Calculated results with some random noise added

diamond cubic silicon (space group Fd-3m), substitutional In impurity paired with Cr in an interstitial position
functional: approximate HSE06
binding energy (positive if they attract) (In_Si(0) + Cr_i(+1) → In_Si–Cr_i(+1)): 1.06 eV

zincblende Si₀.₅Ge₀.₅, Sn on the Ge site paired with Sn on the Ge site, compositionally ordered alloy
functional: approximate HSE06
remark: Sn_Ge–Sn_Ge(0) can rearrange into a lower defect; Sn_Ge(0) can rearrange into a lower defect
binding energy (positive if they attract) (Sn_Ge(0) + Sn_Ge(0) → Sn_Ge–Sn_Ge(0)): 0.08 eV

2H-molybdenum(IV) sulfide, Cl on the S site paired with W on the Mo site
functional: approximate HSE06
binding energy (positive if they attract) (Cl_S(0) + W_Mo(0) → Cl_S–W_Mo(0)): -0.06 eV

zircon-type hafnium orthosilicate, vacancy-assisted diffusion of substitutional Cl on O sites, 1+ charge state
functional: approximate HSE06
remark: At the highest saddle the closed shell isn't the lowest electronic state
migration barrier (in all three dimensions): 4.07 eV